Surrogate-model predictions for materials that may not exist:

When Na3Sc2Ti4O12 in P-1 is calculated with ML-r2SCAN+U, with HSE06's ε∞, the static relative permittivity is 27.5.

We ran ML-r²SCAN on cubic BaSr2Ni6P6(100) surface in #215 and found that its workfunction is 2.98 eV.

When HfS2 monolayer/Ir(100) is calculated with ML-r2SCAN+rVV10 with HSE06 band edges (remark: this method failed a lab check), the Schottky barrier height for electrons is 0.67 eV.

We ran ML-r2SCAN+rVV10 on amorphous Zn62Se38 oxide (remark: a learned potential made the glass) and found that its gravimetric density is 4.95 g/cm³.

When LiLaBe2H8 in P-3 is calculated with ML-r²SCAN, the electron effective mass is 2.41 m₀.

We ran ML-r2SCAN+rVV10 on the dilute limit of Zn doping in rhombohedral Bi in #166 and found that its solution energy referenced to the solute's elemental chemical potential is 0.89 eV.

We ran ML-r2SCAN+rVV10 on glassy Zn–Ga–W–Ge–O (20.1 at.% Zn, 7.9 at.% Ga, 5.9 at.% W, 5.5 at.% Ge and 60.6 at.% O) (remark: a learned potential made the glass) and found that its Young's modulus is 75 GPa.

When As vacancy in SrGe2As2 in P42mc is calculated with ML-DD-RSH-CAM (remark: further charges may be stable), the acceptor ionization energy (-1/0) is 0.16 eV.

We ran ML-r²SCAN on CoPb on amorphous Al2O3 with 2 O/nm² between them (remark: a learned potential made the glass; this method failed a lab check) and found that its WF_eff is 4.47 eV.

We ran ML-r²SCAN on triclinic CaNb2O6(010) surface in #2 and found that its ionization energy is 7.40 eV.

When Mo3Ta on Al2O3 is calculated with ML-r²SCAN (remark: a learned potential made the glass; this method failed a lab check), the WF_eff is 3.95 eV.

We ran ML-HSE on monoclinic KZrS2F in #11 and found that its estimated Eg is 2.57 eV.